Estimated by a model fitted to DFT

At the ML-r²SCAN+rVV10 level, an Au(001) coating on S-terminated Ti2SC(0001) (remark: this method has passed no lab check, and failed one on pairs that react) shows a work of separation of 1.33 J/m².
At the ML-r²SCAN+rVV10 level, Li2ZrF6(10-10) [P-31m] on a LiCoO2(0001) [R-3m] substrate shows a work of separation of 0.76 J/m².